{"compound": "Po3AuZn", "space_group": "P213", "system": "(100) surface", "method": "ML-r2SCAN meta-GGA", "E_surf [J/m2]": 0.22}